Estimates, from a fitted model

Columns: ML-estimated formation enthalpy [eV/at.]; ML-estimated characteristic Debye temperature [kelvin]; ML-estimated thermal conductivity [W/m·K]
cesium tetrachloroaurate -1.09, 111, 0.69
LiHCl2 -1.39, 277, 1.7
monoclinic CaAgO2 (calcium silver oxide) (space group C2/m, no. 12) -1.77, 366, 5.4
trigonal Cr2SiO8 (space group P-3m1, no. 164) -1.89, 405, 5.3
Ti0.99Ta0.01O2 (titanium tantalum oxide) -3.27, 752, 7.2
Cs3Li(MoO4)2 -2.25, 205, 1.3
HoAs2 -1.05, 281, 6.6
monoclinic ZrGe3S2Cl6 (space group P2_1/c, no. 14) -1.17, 195, 0.76
Mn-W compound Mn2W 0.00, 400, 11
BaY2Ir2WO11 -2.41, 349, 2.0
magnesium hexafluorotitanate -3.71, 481, 5.4
tetragonal Ti0.5Ge0.5O2 (space group P4_2/mnm, no. 136) -2.61, 752, 8
scandium bromide -1.99, 165, 1.7
Sr-Pb compound Sr3Pb -0.48, 159, 0.69
Al3LaB4O12 -3.19, 664, 6.6
cubic Ba0.9Zn0.1HfO3 (barium zinc hafnium oxide) (space group Pm-3m, no. 221) -3.66, 462, 4.6